Sc3Te4 [Pnnm] by ML-r2SCAN -> Poisson's ratio 0.23
TiAu5Sn [P4/mmm] by ML-r2SCAN -> Poisson's ratio 0.40